# Surrogate-model predictions for real and hypothetical materials

1. Mg4Zr7Co3Ni2Rh8 (space group Pmmn): ML-r2SCAN density of states at the Fermi level with spin-orbit coupling 0.390 per eV per atom
2. HfO4W (space group C2/m, no. 12): ML-HSE06 refraction index 2.31
3. Al5Pd6Zn (space group Immm, no. 71): ML-r2SCAN maximum Drude plasma frequency 7.85 eV
4. Ir3PdSb4 (space group P4/mmm, no. 123): ML-r2SCAN density of states at the Fermi level with spin-orbit coupling 0.498 per eV per atom
5. Ge2MnPt7 (space group I4/mmm, no. 139): ML-r2SCAN ε″ (interband, 0.75 eV) 50.5
6. O5Sr2W (space group Pnma, no. 62): ML-r2SCAN ω_LO,max at Γ 884 1/cm
7. Sr3ZnAl4O10 (space group Pca21): ML-HSE06 reflectance in the transparent region below the gap 0.0640
8. Li3NO3 (space group I4cm, no. 108): ML-r2SCAN stiffness matrix element C33 78 GPa
9. C12LuMo9Ti2 (space group Pmn21, no. 31): ML-r2SCAN magnetisation μ_0M 0.013 T
10. GaO4Zr2 (space group P2/m, no. 10): ML-r²SCAN+rVV10 percentage of solar radiation absorbed by an opaque slab 67.2 %
11. Ca2IrPt4Sb3 (space group P-4m2, no. 115): ML-r2SCAN minimum unscreened plasma frequency 2.44 eV
12. Bi2RuV4 (space group I4/mcm, no. 140): ML-r2SCAN magnetic transition temperature from mean-field theory (MFT) 723 K
13. IrNa6Sn2Tl3 (space group Fm-3m, no. 225): ML-r2SCAN average imaginary part of the interband relative permittivity (800–2500 nm) 30.9
14. F7ScSn (space group P21, no. 4): ML-r2SCAN electron polaron binding energy E_p 289 meV
15. CrO6SbTh (space group R3, no. 146): ML-r2SCAN ionic permittivity 11.7
16. As2Ni3 (space group P63mc, no. 186): ML-r2SCAN Pugh's ratio B/G 2.78
17. BiFeGa2O6 (space group P21/c, no. 14), 300 K: ML-r²SCAN+U LTC along the c-axis 3.08 W/(m K)
18. BH3KO10P2V (space group C2/c, no. 15): ML-r²SCAN+U density of states effective mass of holes 10.9 m_0
19. GeNiP3Ta (space group P-6, no. 174): ML-r2SCAN product of resistivity and mean free path 29.3 ×10⁻¹⁶ Ω m²
20. orthorhombic ScAlN2(100) [wurtzite (11-20)] on top of cubic GaAs(110): ML-r²SCAN+rVV10 interfacial dipole -1.46 eV
21. Al3Mg2Zr (space group Cmmm, no. 65): ML-r2SCAN modulus of hydrostatic compression 79 GPa
22. B2InO8SiY (space group R3, no. 146): ML-r2SCAN vibrational free energy F_vib at T = 100 K 96.9 meV per atom
23. F4Ge3N2OS (space group P-1, no. 2): ML-r²SCAN with spin–orbit coupling coefficient α of the SOC-induced valence-band spin splitting 0.0000 eV Å
24. Al7In4MnRh4 (space group P4/mmm, no. 123): ML-r2SCAN abs. cross section per particle volume (small sphere in water, 400–700 nm) 14.1 μm²/μm³